{"compound": "Ga3 Sn4", "space_group": "C2/c, no. 15", "method": "ML-r2SCAN", "formation energy [eV/atom]": 0.14}
{"compound": "Bi1 In2 Mn1 S6", "space_group": "P1, no. 1", "method": "ML-r2SCAN", "formation energy [eV/atom]": -0.66}
{"compound": "Ba1 Fe3 In6 Ni3", "space_group": "Pm, no. 6", "method": "ML-r2SCAN", "formation energy [eV/atom]": -0.11}
{"compound": "Cu7 In10 V2 Zn1", "space_group": "P4/mmm, no. 123", "method": "ML-r2SCAN", "formation energy [eV/atom]": 0.01}